Surrogate-model predictions

compound  functional  remark  result
ScRh<sub>3</sub>(100) (Pm-3m) grown on PbSe(100) (Fm-3m)  surrogate r2SCAN+rVV10  this method failed a lab check: work of separation  work per unit area to separate the interface into two free surfaces 2.34 J m⁻²
NbC(100) (Fm-3m) grown on NiB(010) (Cmcm)  surrogate r2SCAN+rVV10  -  work per unit area to separate the interface into two free surfaces 2.32 J m⁻²
RuAl<sub>2</sub>(101) (Fddd) grown on GeF<sub>2</sub>(100) (P2<sub>1</sub>2<sub>1</sub>2<sub>1</sub>)  surrogate r2SCAN+rVV10  -  work per unit area to separate the interface into two free surfaces 1.82 J m⁻²
Mg(0001) (P6<sub>3</sub>/mmc) grown on IrSb<sub>3</sub>(110) (Im-3)  surrogate r2SCAN+rVV10  this method failed a lab check: work of separation  work per unit area to separate the interface into two free surfaces 1.69 J m⁻²
TiB<sub>2</sub>(10-12) (P6/mmm) grown on CoAl(100) (Pm-3m)  surrogate r2SCAN+rVV10  -  work per unit area to separate the interface into two free surfaces 5.68 J m⁻²
NbN(10-12) (P-6m2) grown on GaAs(100) (F-43m)  surrogate r2SCAN+rVV10  this method failed a lab check: work of separation  work per unit area to separate the interface into two free surfaces 3.04 J m⁻²
Pd(111) bonded to HfN(110)  surrogate r2SCAN+rVV10  this method has passed no lab check, and failed one on pairs that react  reversible work per unit area to separate the interface into two free surfaces 4.21 J m⁻²
Cs(100) (Im-3m) grown on Pt<sub>6</sub>Si<sub>5</sub>(001) (P2<sub>1</sub>/m)  surrogate r2SCAN+rVV10  -  work per unit area to separate the interface into two free surfaces 1.04 J m⁻²
TmTl(110) (Pm-3m) grown on SiC(110) (F-43m)  surrogate r2SCAN+rVV10  this method failed a lab check: work of separation  work per unit area to separate the interface into two free surfaces 2.74 J m⁻²
Fe<sub>3</sub>Si(100) (Fm-3m) grown on SrTiO<sub>3</sub>(110) (Pm-3m)  surrogate r2SCAN+rVV10  this method failed a lab check: work of separation  work per unit area to separate the interface into two free surfaces 1.87 J m⁻²
Fd-3m LaNi2(111) on P63/mmc C(0001)  surrogate r2SCAN+rVV10  -  work per unit area to separate the interface into two free surfaces 1.08 J m⁻²
LaNi<sub>2</sub>(111) (Fd-3m) grown on InF<sub>3</sub>(01-12) (R-3c)  surrogate r2SCAN+rVV10  this method failed a lab check: work of separation  work per unit area to separate the interface into two free surfaces 2.9 J m⁻²
NbN(100) (Fm-3m) grown on CdO(100) (Fm-3m)  surrogate r2SCAN+rVV10  this method failed a lab check: work of separation  work per unit area to separate the interface into two free surfaces 1.53 J m⁻²
Pt<sub>2</sub>Si<sub>3</sub>(0001) (P6<sub>3</sub>/mmc) grown on MoB<sub>2</sub>(10-11) (R-3m)  surrogate r2SCAN+rVV10  -  work per unit area to separate the interface into two free surfaces 3.7 J m⁻²
AlSb(110) (F-43m) grown on MgCl<sub>2</sub>(0001) (P-3m1)  surrogate r2SCAN+rVV10  -  work per unit area to separate the interface into two free surfaces 0.14 J m⁻²
I-42m Cu2CdSnS4(001) on F-43m GaAs(100)  surrogate r2SCAN+rVV10  -  work per unit area to separate the interface into two free surfaces 0.92 J m⁻²
SrO(100) (Fm-3m) grown on ScAuSn(110) (F-43m)  surrogate r2SCAN+rVV10  -  work per unit area to separate the interface into two free surfaces 1.05 J m⁻²
RuAl(110) bonded to Sn-terminated CaSnO<sub>3</sub>(010)  surrogate r2SCAN+rVV10  this method failed a lab check: a work of adhesion's change between two substrates  reversible work per unit area to separate the interface into two free surfaces 2.4 J m⁻²
C2/m TiO(20-1) on R-3m Bi2Te3(0001)  surrogate r2SCAN+rVV10  this method failed a lab check: work of separation  work per unit area to separate the interface into two free surfaces 1.29 J m⁻²
YSF(10-10) (P6<sub>3</sub>/mmc) grown on SrTiO<sub>3</sub>(110) (Pm-3m)  surrogate r2SCAN+rVV10  -  work per unit area to separate the interface into two free surfaces 1.07 J m⁻²
Fm-3m ThN(100) on P21/m PbTi3O7(001)  surrogate r2SCAN+rVV10  this method failed a lab check: work of separation  work per unit area to separate the interface into two free surfaces 2.49 J m⁻²
MgCu<sub>2</sub>(100) (Fd-3m) grown on Mo<sub>5</sub>Si<sub>3</sub>(100) (I4/mcm)  surrogate r2SCAN+rVV10  -  work per unit area to separate the interface into two free surfaces 3.41 J m⁻²
ErMg(110) (Pm-3m) grown on CuAlS<sub>2</sub>(101) (I-42d)  surrogate r2SCAN+rVV10  this method failed a lab check: work of separation  work per unit area to separate the interface into two free surfaces 2.08 J m⁻²
In(101) on Mg-ended MgB2(0001) (aluminium diboride structure)  surrogate r2SCAN+rVV10  this method has passed no lab check, and failed one on pairs that react  reversible work per unit area to separate the interface into two free surfaces 1.45 J m⁻²